Estimated by a model fitted to DFT

| compound | theory | remark | interfacial work of separation [J/m^2] |
|---|---|---|---|
| trirutile MgSb₂O₆(001)/orthorhombic ScAlN₂(010) [wurtzite (10-10)] | ML-predicted r²SCAN+rVV10 | - | 2.57 |
| hexagonal Zr(0001)/hexagonal Be(0001) | ML-predicted r²SCAN+rVV10 | - | 3.62 |
| pyrite-type PdAs₂(111)/cubic Mg₂Sn(111) | ML-predicted r²SCAN+rVV10 | this method failed a lab check: work of separation | 1.6 |
| C15 ScNi₂(111)/tetragonal LaOCl(001) | ML-predicted r²SCAN+rVV10 | this method failed a lab check: work of separation | 0.57 |
| cubic Nb₃Pt(111)/hexagonal La(0001) | ML-predicted r²SCAN+rVV10 | - | 3.23 |
| RuAl(110) on GaPO4(01−12) (berlinite structure) | ML-predicted r²SCAN+rVV10 | this method failed a lab check: a work of adhesion's change between two substrates | 1.4 |
| tetragonal SrS₂(001)/rock-salt LiF(100) | ML-predicted r²SCAN+rVV10 | - | 0.22 |
| R-3m KTbS2(10-14) on P63/mmc Li3As(10-10) | ML-predicted r²SCAN+rVV10 | - | 0.59 |